Surrogate-model predictions

At the surrogate r2SCAN+rVV10 level, Cmce KO(110) on P3121 BeF2(10-11) shows a work of separation of 1.24 J/m².
At the surrogate r2SCAN+rVV10 level, I-42d CuInSe2(110) on P42/mmc PtS(101) shows a work of separation of 0.84 J/m².